Output of a DFT surrogate for materials that may not exist.

At the ML-r²SCAN with hybrid band edges level, the interface between a-Hf0.9Ga0.1O1.95 and GaN (remark: a learned potential made the glass; this method failed a lab check) shows an electron barrier of 1.82 eV.
At the ML-r²SCAN+rVV10 level, BaHfS3 (R-3c) (at 300 K) shows an isotopically pure lattice thermal conductivity of 2.04 W/(m K).